* P-3m1 SiTe2(0001) on Immm CsO(010): ML-r2SCAN+rVV10 with HSE06 band edges (remark: this method failed a lab check) n-type SBH 2.5 eV
* cadmium diarsenide (100) [I4_122] covered by pentaniobium trisilicide (101) [I4/mcm]: ML-r2SCAN+rVV10 with HSE06 band edges (remark: this method failed a lab check) n-type SBH 0.1 eV
* barium zincate (10-10) [P3_121] covered by vanadium(110) [Im-3m]: ML-r2SCAN+rVV10 with HSE06 band edges (remark: this method failed a lab check) n-type SBH 0.7 eV
* magnesium germanium phosphide (110) [I-42d] covered by trinickel phosphide (110) [I-4]: ML-r2SCAN+rVV10 with HSE06 band edges (remark: this method failed a lab check) n-type SBH 1.1 eV
* zinc sulfide (110) [F-43m] covered by Mo2GaC(10-10) [P6_3/mmc]: ML-r2SCAN+rVV10 with HSE06 band edges (remark: this method failed a lab check) n-type SBH 1.2 eV
* Pr2GeO5(110) [Cmc2_1] covered by diyttrium carbide (0001) [R-3m], coincidence cell 2: ML-r2SCAN+rVV10 with HSE06 band edges (remark: this method failed a lab check; 4f levels left out) n-type SBH 0.7 eV
* sodium telluride (110) [Fm-3m] covered by niobium diselenide (0001) [P6_3/mmc]: ML-r2SCAN+rVV10 with HSE06 band edges (remark: this method failed a lab check) n-type SBH 2.3 eV
* zinc phosphide (001) [P4_2/nmc] covered by tungsten mononitride (10-12) [P-6m2]: ML-r2SCAN+rVV10 with HSE06 band edges (remark: this method failed a lab check) n-type SBH 0.9 eV
* rubidium auride oxide (110) [Pm-3m] covered by nickel(111) [Fm-3m]: ML-r2SCAN+rVV10 with HSE06 band edges (remark: this method failed a lab check) n-type SBH 0.7 eV
* copper zinc germanium sulfide (001) [I-42m] covered by tin(100) [I4_1/amd]: ML-r2SCAN+rVV10 with HSE06 band edges (remark: this method failed a lab check) n-type SBH 0.7 eV
* Nb2S5(100) [C2/c] covered by nickel(100) [Fm-3m]: ML-r2SCAN+rVV10 with HSE06 band edges (remark: this method failed a lab check) n-type SBH 0.2 eV
* Fm-3m Al(111) on P4/nmm BaHCl(101): ML-r2SCAN+rVV10 with HSE06 band edges (remark: this method failed a lab check) n-type SBH 1.4 eV
* indium oxide (110) [Ia-3] covered by YPt2(110) [Fd-3m]: ML-r2SCAN+rVV10 with HSE06 band edges (remark: this method failed a lab check) n-type SBH -0.4 eV
* barium titanate (100) [Amm2] covered by NbRu(101) [P4/mmm]: ML-r2SCAN+rVV10 with HSE06 band edges (remark: this method failed a lab check) n-type SBH 0.3 eV
* zinc sulfide (110) [F-43m] covered by FeNi3(100) [Pm-3m]: ML-r2SCAN+rVV10 with HSE06 band edges (remark: this method failed a lab check) n-type SBH 1.1 eV
* SrZn2As2(0001) [P-3m1] covered by YAg(110) [Pm-3m]: ML-r2SCAN+rVV10 with HSE06 band edges (remark: this method failed a lab check) n-type SBH 0.5 eV